Estimates, from a fitted model

compound | ML-estimated band gap [eV]
Cr2.55In0.45Se4 | 0.80
Sn0.9Bi0.1O2 (space group P42/mnm) | 3.73
CuI2 | 1.48
Cs4Zr0.04Sn2.96PbI12 | 1.27
Tl0.85Ag0.15S2 | 1.64
MnCu2SnTe4 | 0.87
PtTeBr | 1.06
Ba3Ge0.96Sb0.04S5 (space group Pnma) | 2.82
Ba2Co0.97Cu0.03B6O12 | 3.38
Ba2SeS5 | 2.35
InAs0.034P0.966 | 1.33
CsCd0.96Hg0.04Br3 | 3.85
BaGeOS2 (space group P212121) | 3.72
Cs2YBPd3Se7 | 1.32
Cs2ZnP2S7 | 3.19
Lu0.1Y0.9I3 | 3.60
Cs2Cd0.85Zn0.15Ge3S8 (space group P212121) | 3.14
KBaAsS4 | 2.93
Rb3P2AsSe11 | 1.95
FeN1.88F0.12C2O2 | 3.31
GeSiTe3 (space group P-31m) | 0.71
GeTe3Zr | 0.42
MnSi0.94Ge0.06N2 | 3.53
Al0.85Ge0.15P | 2.09
Rb2SrP2S6 | 3.91
Ag6Te6Se2O25 | 2.55
WSe1.1Te0.9 | 1.16
Ba2SmGaS5 | 3.00
Al4Bi3S10 | 1.72
Ho0.5Fe0.5H3O3 | 2.95
PdSeO (space group Pbca) | 0.92
Ag7AsS13Te3Zn | 1.57